Machine-learning estimates, not calculations

Calculations on P6/mmm LaGa2(10-11) on Pm-3m ScAl3(110) with ML-estimated r2SCAN+rVV10 yield a work of separation (WoS) of 2.09 J/m².
Calculations on a TmNiSb(110) (F-43m)/Cu2ZnGeS4(110) (I-42m) stack with ML-estimated r2SCAN+rVV10 yield a work of separation (WoS) of 1.66 J/m².
Calculations on a VP(10-10) (P63/mmc)/CuAl2(110) (I4/mcm) stack with ML-estimated r2SCAN+rVV10 yield a work of separation (WoS) of 2.21 J/m².
Calculations on a MoTe2(0001) (P63/mmc)/UO2F2(0001) (R-3m) stack with ML-estimated r2SCAN+rVV10 yield a work of separation (WoS) of 0.19 J/m².